# Learned estimates of DFT results (not simulated directly)

According to ML-PBEsol+SOC, YFe3 (space group P63/mmc, hexagonal) has an intrinsic resistivity at 300 K of 54 μΩ·cm.
At the ML-DFT (r2SCAN) level, Zr5Rh3 (space group P63/mcm, hexagonal) shows an intrinsic resistivity at 300 K of 129 μΩ·cm.
According to ML-DFT (r2SCAN), Ho4Ir7Ge6 (space group Im-3m) has an intrinsic resistivity at 300 K of 43.9 μΩ·cm.
At the ML-DFT (PBEsol) level, V2CrPd3Rh6 (space group P21/c) shows an intrinsic resistivity at 300 K of 38.0 μΩ·cm.
According to ML-PBEsol+SOC, Ba5SnP (space group C2, monoclinic) has an intrinsic resistivity at 300 K of 180 μΩ·cm.
According to ML-DFT (r2SCAN), ScTeSe (space group Cmcm, orthorhombic) has an intrinsic resistivity at 300 K of 38.0 μΩ·cm.
At the ML-PBEsol+SOC level, HfAl3 (space group P4/mmm) shows an intrinsic resistivity at 300 K of 8.8 μΩ·cm.
According to ML-DFT (r2SCAN), Ta2NH (space group P-3m1, trigonal) has an intrinsic resistivity at 300 K of 18.5 μΩ·cm.
At the ML-DFT (PBEsol) level, ReCo2Ge2 (space group Pmma, orthorhombic) shows an intrinsic resistivity at 300 K of 45.3 μΩ·cm.
According to ML-PBEsol+SOC, Cs2Th3Te6 (space group Pccn, orthorhombic) has an intrinsic resistivity at 300 K of 225 μΩ·cm.
At the ML-DFT (r2SCAN) level, Mg2AgB2 (space group R-3m, rhombohedral) shows an intrinsic resistivity at 300 K of 8.1 μΩ·cm.
At the ML-DFT (PBEsol) level, OGeAl2 (space group Fm-3m) shows an intrinsic resistivity at 300 K of 37.5 μΩ·cm.